compound; functional; remark; electron injection barrier [eV]
TaPt3/F-terminated diamond(111) Schottky contact; ML-r2SCAN with HSE06 band edges; this method failed a lab check; 0.81